## Li2BaGeTe4 (I-42m)
ML-DD-r2SCANH with spin-orbit coupling results
predicted bandgap energy: 1.15 eV

## tetragonal ZrY2Zn (I4/mmm)
ML-r2SCAN results
bulk elastic modulus: 61 GPa

## Pt2B (10-10)/ZnGeN2 (010) Schottky contact
ML-r2SCAN+rVV10 with HSE06 band edges results
remark: this method failed a lab check
Schottky barrier to the conduction band: 1.34 eV

## hexagonal KInSn2Ge2Se10 (P63mc)
ML-r2SCAN+rVV10 results
ΔHf: -0.52 eV per atom

## cubic Ti2WAl(210) (Fm-3m)
ML-r2SCAN results
work function Φ: 3.99 eV

## tetragonal CaZrN2(001) (P4/nmm)
ML-r2SCAN results
ionization energy: 3.17 eV

## a-Ho0.5Mg0.5O1.07N0.12/GaN heterojunction
ML-r2SCAN with hybrid band edges results
remark: a learned potential made the glass; this method failed a lab check; 4f levels left out
conduction band offset of Ho0.5Mg0.5O1.07N0.12 with respect to GaN: 1.01 eV

## trigonal TbErRb2Se4 (P-3), Rb_Tb defect, under the most favorable growth conditions for the defect
ML-r2SCAN with HSE06 band edges results
remark: further charges may be stable
formation energy with the Fermi level at midgap: 0.92 eV

## NbNiSi (Pnma), (210) surface
ML-RPBE results
RPBE adsorption energy of C: 2.03 eV

## triclinic C20H12FeIr8Pt (P-1)
ML-r2SCAN+rVV10 results
bulk elastic modulus: 74 GPa

## tetragonal YTi2Ga11 (I4/mcm)
ML-r2SCAN results
room-temperature resistivity: 38.4 uOhm cm

## triclinic NaLi2BP2O8 (P-1)
ML-r2SCAN results
mh*: 10.5 m_e

## Pd3P/F-terminated diamond (100) Schottky contact
ML-r2SCAN with HSE06 band edges results
remark: this method failed a lab check
Schottky barrier to the conduction band: 1.53 eV

## I4/mmm ZrH2(112) on P63/mmc Al5C3N(0001)
ML-r2SCAN+rVV10 results
remark: this method failed a lab check
interface separation energy: 1.36 J m⁻²

## monoclinic Ag2In2Se3S (C2), As_Se defect
ML-r2SCAN with HSE06 band edges results
remark: further charges may be stable
(0/-1) acceptor level above the valence band: 0.72 eV

## TlMgCr4V6O16 (R-3m)
ML-r2SCAN results
bulk elastic modulus: 179 GPa

## Zr2Pd/CdSe (0001) Schottky contact
ML-r2SCAN with HSE06 band edges results
remark: this method failed a lab check
Schottky barrier to the conduction band: -0.53 eV

## BaMg2Bi2 (0001)/Cs2P3 (111) interface
ML-r2SCAN+rVV10 with HSE06 band edges results
valence band offset of BaMg2Bi2 with respect to Cs2P3: 0.64 eV

## cubic Pm12TiGe2Te24 (F-43m)
ML-r2SCAN results
ΔHf: -1.35 eV per atom

## monoclinic V(BF4)2 (C2/m)
ML-r2SCAN+U+rVV10 and HSE06 results
ε(0): 3.62

## tetragonal Fe2Co3Si9P(101) (P-421m)
ML-r2SCAN results
work function Φ: 4.97 eV

## CsRbLiPO4 (Pnma), (001) surface, from the bulk band edges
ML-r2SCAN results
ionization energy: 4.28 eV

## triclinic La2SeSF2 (P-1)
ML-HSE06 results
predicted bandgap energy: 2.90 eV

## ScHf2Y (R3m)
ML-r2SCAN results
unscreened plasma frequency: 2.73 eV